Machine-learning estimates for materials that may not exist:

* film of Lu3Ti on a-ZrO2: ML-r2SCAN (remark: a learned potential made the glass; this method failed a lab check) effective work function 3.59 eV
* film of largely disordered La3Ir on a-HfSiO4, with 2 interfacial O atoms per nm²: ML-r2SCAN (remark: a learned potential made the glass; this method failed a lab check) effective work function 3.59 eV
* Hf23N24 (R-3m): ML-r2SCAN, quasi-harmonic to first order mean linear thermal expansion at 300 K by r2SCAN 6.7 10⁻⁶/K
* Nb6C5 on AlGaN2(0001): ML-r2SCAN with HSE06 band edges (remark: this method failed a lab check) electron barrier 2.05 eV
* As(0001)/GeSe monolayer contact: ML-r2SCAN+rVV10 unrelaxed work of separation 0.36 J/m²
* Al8 Be2 Na2 O15 (P21): ML-r2SCAN mean electron mass 0.48 m_e
* P63/mmc Mg(0001) on R-3m Ba3P2O8(0001): ML-r2SCAN+rVV10 with HSE06 band edges (remark: this method failed a lab check) electron barrier 3.66 eV
* Ca3 Co8 F24 Sr1 (P21): ML-r2SCAN+U and HSE06 static permittivity 7.5
* Cs2 O4 Pu1 Sr1 (P2/m): ML-HSE06 electronic permittivity 3.60
* (10-10)-oriented F6 Sn1 Zn2 surface (P-31m), from the bulk band edges: ML-r2SCAN ionization energy 6.35 eV
* La1 Sn6 Zn2 (P4/mmm): ML-r2SCAN plasma frequency 5.44 eV
* a-Ti13.8Al11.6Zr9.9O64.7: ML-r2SCAN+rVV10 (remark: a learned potential made the glass) Young's modulus 138 GPa